A fitted model's guesses for known or invented materials (not calculations).

Formula; Symmetry; Method; Remark; Result
amorphous 51.9ZnO·23.5In2O3·24.7SnO2; -; ML-r2SCAN+rVV10; a learned potential made the glass; formation energy -1.69 eV atom⁻¹
GdMgCrF; P4/nmm, no. 129; ML-DFT-r2SCAN; -; ΔH_f -1.40 eV atom⁻¹
C6H14HgO8; R-3, no. 148; ML-r2SCAN+rVV10; -; electron band mass 1.90 m_0
V3Al2C(100); P4132, no. 213; ML-DFT-r2SCAN; -; surface energy σ 2.69 J/m2